Values estimated by a neural network for possibly hypothetical materials:

- HfSi9W5Au3 (Pm): ML-r²SCAN ω_p 2.71 eV
- Ca3CePt4 (P3): ML-r²SCAN ω_p 2.21 eV